Surrogate-model predictions

- Ir(001) on KTaO3(110) (cubic perovskite structure): surrogate r2SCAN+rVV10 (remark: this method failed a lab check: a work of adhesion's change between two substrates) ideal work of separation (W_sep) 1.35 J/m^2
- Cmcm ZrGe2(010) on Pm-3m Ca3SnO(110): surrogate r2SCAN+rVV10 (remark: this method failed a lab check: work of separation) separation work 1.36 J/m^2
- Pa-3 RuSe2(100) on Pnma LaInO3(100): surrogate r2SCAN+rVV10 separation work 0.8 J/m^2
- P4/mmm NbIr(100) on I4/mcm KInTe2(211): surrogate r2SCAN+rVV10 (remark: this method failed a lab check: work of separation) separation work 2.12 J/m^2
- Nb5Ge3(110) deposited on LaNbO4(010): surrogate r2SCAN+rVV10 (remark: this method failed a lab check: work of separation) separation work 1.42 J/m^2
- Immm Nb3B4(001) on Fm-3m NaH(100): surrogate r2SCAN+rVV10 (remark: this method failed a lab check: work of separation) separation work 1.02 J/m^2
- P63/mcm Ti5Si3(0001) on P63/mmc Tb(10-11): surrogate r2SCAN+rVV10 separation work 2.88 J/m^2
- YB4(100) deposited on ZrGeTe4(010): surrogate r2SCAN+rVV10 (remark: this method failed a lab check: work of separation) separation work 1.31 J/m^2
- NiSb(10-11) deposited on As2S3(010): surrogate r2SCAN+rVV10 (remark: this method failed a lab check: work of separation) separation work 1.03 J/m^2
- TmTl(100) deposited on ScNbO4(110): surrogate r2SCAN+rVV10 (remark: this method failed a lab check: work of separation) separation work 2.3 J/m^2
- R-3c Ni3C(11-23) on C2/m As2Te3(001): surrogate r2SCAN+rVV10 (remark: this method failed a lab check: work of separation) separation work 2.04 J/m^2
- TiTc(110) deposited on PdAs2(100): surrogate r2SCAN+rVV10 separation work 3.38 J/m^2
- SrHg(100) deposited on tetragonal GeO2(100): surrogate r2SCAN+rVV10 (remark: this method failed a lab check: work of separation) separation work 2.29 J/m^2
- Cu(111) deposited on ScPt(110): surrogate r2SCAN+rVV10 separation work 2.86 J/m^2
- AgBr(100) deposited on SrMg2Sb2(0001): surrogate r2SCAN+rVV10 separation work 0.91 J/m^2
- NiSb2(010) deposited on Co2FeAl(111): surrogate r2SCAN+rVV10 separation work 3.05 J/m^2